HfAu<sub>8</sub> intermetallic (space group No. 139), (110) surface by ML-DFT-r2SCAN => surface energy 0.95 J/m2
Fe<sub>15</sub>Rh intermetallic (space group No. 221), (111) surface by ML-DFT-r2SCAN => surface energy 2.62 J/m2